Crystal, Symmetry, Functional, Unscreened plasma frequency [eV]
Hf2Ni5Te6Pd10Pt, I4/mmm, ML-r²SCAN, 2.99